- Zn2(BO3)Cl (R-3c): ML-hybrid DFT (HSE06) predicted electronic band gap 5.30 eV
- tantalum zirconium nitride (Ta5ZrN3) (C2/m, #12): ML-hybrid DFT (HSE06) predicted electronic band gap 0.00 eV
- Ba2Al6SnTe12Pb2S5 (P2_1/c, #14): ML-hybrid DFT (HSE06) predicted electronic band gap 1.49 eV
- Ba2Pb(AsO4)2 (Pm): ML-HSE06 with spin-orbit coupling predicted electronic band gap 5.14 eV
- monocalcium gallate (P2_1, #4): ML-hybrid DFT (HSE06) predicted electronic band gap 4.82 eV
- MnSiP5 (P-1): ML-hybrid DFT (HSE06) predicted electronic band gap 1.13 eV
- Ga30H18O6 (P-1, #2): ML-hybrid DFT (HSE06) predicted electronic band gap 0.00 eV
- Ac3ScAg4Ge4S12 (Imm2, #44): ML-hybrid DFT (HSE06) predicted electronic band gap 1.73 eV
- scandium thorium oxide (Sc2ThO5) (Pnma, #62): ML-hybrid DFT (HSE06) predicted electronic band gap 4.84 eV
- BaGdCoNbO6 (P1, #1): ML-hybrid DFT (HSE06) predicted electronic band gap 3.81 eV
- MnZn2In2W2N8 (P-1, #2): ML-hybrid DFT (HSE06) predicted electronic band gap 2.10 eV
- K2LaAlB2SO10 (P-1, #2): ML-G0W0 with spin-orbit coupling predicted electronic band gap 8.46 eV
- manganese vanadium oxide (MnV3O8) (Cm, #8): ML-hybrid DFT (HSE06) predicted electronic band gap 0.98 eV
- Na4(P2Se6)3 (P2_1/c, #14): ML-hybrid DFT (HSE06) predicted electronic band gap 2.21 eV
- Li4PuO5 (I4/m): ML-GW (G₀W₀@r2SCAN) predicted electronic band gap 2.58 eV
- LaVO2(IO3)4·H2O (P2_1, #4): ML-hybrid DFT (HSE06) predicted electronic band gap 4.26 eV
- LiCu2TaTe4 (Cm): ML-hybrid DFT (HSE06) predicted electronic band gap 1.44 eV
- RbNaPr2P4S12 (P21): ML-GW (G₀W₀@r2SCAN) (remark: 4f levels left out) predicted electronic band gap 4.31 eV
- Nb6Si9NiTe5S2 (P-1, #2): ML-hybrid DFT (HSE06) predicted electronic band gap 0.00 eV
- BaHgSe2 (Pca21): ML-HSE06 with spin-orbit coupling predicted electronic band gap 2.01 eV
- BaMgTe2O7 (Ama2, #40): ML-DD-r2SCANH with spin-orbit coupling predicted electronic band gap 4.93 eV
- C24H22Cl2GaN6O2 (P-1): ML-hybrid DFT (HSE06) predicted electronic band gap 2.64 eV
- Ba7V2Cu8Si14O48 (I4_1/acd, #142): ML-DD-RSH-CAM with spin-orbit coupling predicted electronic band gap 6.11 eV
- Na4SrMgZr2F16 (I-4, #82): ML-hybrid DFT (HSE06) predicted electronic band gap 8.71 eV